formula & method & remark & result \\
\hline
Hg$_{0.5625}$Zn$_{0.375}$Mg$_{0.0625}$S$_{0.625}$Se$_{0.125}$Te$_{0.25}$/Zn$_{0.625}$Mg$_{0.375}$Se heterojunction (substrate: GaAs(001)) & ML-HSE06 + SOC & this method failed a lab check & ΔE$_c$ (Zn$_{0.625}$Mg$_{0.375}$Se relative to Hg$_{0.5625}$Zn$_{0.375}$Mg$_{0.0625}$S$_{0.625}$Se$_{0.125}$Te$_{0.25}$) 1.2 eV \\
In$_{0.375}$Ga$_{0.625}$Sb/In$_{0.1875}$Al$_{0.75}$Ga$_{0.0625}$As$_{0.25}$Sb$_{0.75}$ heterojunction (substrate: In$_{0.125}$Al$_{0.875}$Sb(001)) & ML-HSE06 + SOC & this method failed a lab check & ΔE$_c$ (In$_{0.1875}$Al$_{0.75}$Ga$_{0.0625}$As$_{0.25}$Sb$_{0.75}$ relative to In$_{0.375}$Ga$_{0.625}$Sb) 0.6 eV \\
AlAs0.375P0.625/In0.0625Al0.3125Ga0.625P on GaAs(001) & ML-HSE06 + SOC & this method failed a lab check & ΔE$_c$ (In$_{0.0625}$Al$_{0.3125}$Ga$_{0.625}$P relative to AlAs$_{0.375}$P$_{0.625}$) 0.2 eV \\
Hg$_{0.4375}$Cd$_{0.5625}$S/AlSb heterojunction (substrate: In$_{0.375}$Al$_{0.625}$Sb(110)) & ML-HSE06 + SOC & this method failed a lab check & ΔE$_c$ (AlSb relative to Hg$_{0.4375}$Cd$_{0.5625}$S) 1.7 eV \\
In$_{0.5}$Ga$_{0.5}$As$_{0.5625}$P$_{0.4375}$/GaAs$_{0.3125}$P$_{0.6875}$ heterojunction (substrate: GaAs(001)) & ML-HSE06 + SOC & this method failed a lab check & ΔE$_c$ (GaAs$_{0.3125}$P$_{0.6875}$ relative to In$_{0.5}$Ga$_{0.5}$As$_{0.5625}$P$_{0.4375}$) 0.3 eV \\
InP/Si0.625Ge0.375 on Si0.03125Ge0.96875(001) & ML-HSE06 + SOC & this method failed a lab check & ΔE$_c$ (Si$_{0.625}$Ge$_{0.375}$ relative to InP) -0.2 eV \\
AlAs$_{0.875}$P$_{0.125}$/Al$_{0.5}$Ga$_{0.5}$P heterojunction (substrate: GaAs(001)) & ML-HSE06 + SOC & this method failed a lab check & ΔE$_c$ (Al$_{0.5}$Ga$_{0.5}$P relative to AlAs$_{0.875}$P$_{0.125}$) -0.2 eV \\
In$_{0.25}$Al$_{0.75}$As$_{0.6875}$P$_{0.3125}$/In$_{0.0625}$Al$_{0.75}$Ga$_{0.1875}$As heterojunction (substrate: GaAs(001)) & ML-HSE06 + SOC & this method failed a lab check & ΔE$_c$ (In$_{0.0625}$Al$_{0.75}$Ga$_{0.1875}$As relative to In$_{0.25}$Al$_{0.75}$As$_{0.6875}$P$_{0.3125}$) 0.1 eV \\
Al$_{0.125}$Ga$_{0.875}$As/Al$_{0.375}$Ga$_{0.625}$P heterojunction (substrate: GaAs(001)) & ML-HSE06 + SOC & this method failed a lab check & ΔE$_c$ (Al$_{0.375}$Ga$_{0.625}$P relative to Al$_{0.125}$Ga$_{0.875}$As) -0.1 eV \\
In$_{0.5}$Ga$_{0.5}$As/Al$_{0.3125}$Ga$_{0.6875}$As$_{0.875}$Sb$_{0.125}$ heterojunction (substrate: GaAs(001)) & ML-HSE06 + SOC & this method failed a lab check & ΔE$_c$ (Al$_{0.3125}$Ga$_{0.6875}$As$_{0.875}$Sb$_{0.125}$ relative to In$_{0.5}$Ga$_{0.5}$As) 0.6 eV \\
In0.8125Al0.125Ga0.0625As/In0.25Al0.75As0.25P0.75 on GaSb(001) & ML-HSE06 + SOC & this method failed a lab check & ΔE$_c$ (In$_{0.25}$Al$_{0.75}$As$_{0.25}$P$_{0.75}$ relative to In$_{0.8125}$Al$_{0.125}$Ga$_{0.0625}$As) 0.6 eV \\
CdS$_{0.75}$Te$_{0.25}$/ZnSe$_{0.4375}$Te$_{0.5625}$ heterojunction (substrate: InP(001)) & ML-HSE06 + SOC & this method failed a lab check & ΔE$_c$ (ZnSe$_{0.4375}$Te$_{0.5625}$ relative to CdS$_{0.75}$Te$_{0.25}$) 1.0 eV \\
In$_{0.5}$Al$_{0.5}$P/GaP$_{0.0625}$Sb$_{0.9375}$ heterojunction (substrate: InP(001)) & ML-HSE06 + SOC & this method failed a lab check & ΔE$_c$ (GaP$_{0.0625}$Sb$_{0.9375}$ relative to In$_{0.5}$Al$_{0.5}$P) 0.3 eV \\
InAs/In$_{0.1875}$Ga$_{0.8125}$As heterojunction (substrate: InAs(001)) & ML-HSE06 + SOC & this method failed a lab check & ΔE$_c$ (In$_{0.1875}$Ga$_{0.8125}$As relative to InAs) 0.1 eV \\
Si$_{0.09375}$Ge$_{0.90625}$/Al$_{0.0625}$Ga$_{0.9375}$As$_{0.8125}$P$_{0.1875}$ heterojunction (substrate: GaAs(110)) & ML-HSE06 + SOC & this method failed a lab check & ΔE$_c$ (Al$_{0.0625}$Ga$_{0.9375}$As$_{0.8125}$P$_{0.1875}$ relative to Si$_{0.09375}$Ge$_{0.90625}$) 0.1 eV \\
AlAs$_{0.1875}$Sb$_{0.8125}$/In$_{0.375}$Al$_{0.625}$Sb heterojunction (substrate: Al$_{0.8125}$Ga$_{0.1875}$Sb(001)) & ML-HSE06 + SOC & this method failed a lab check & ΔE$_c$ (In$_{0.375}$Al$_{0.625}$Sb relative to AlAs$_{0.1875}$Sb$_{0.8125}$) 0.2 eV \\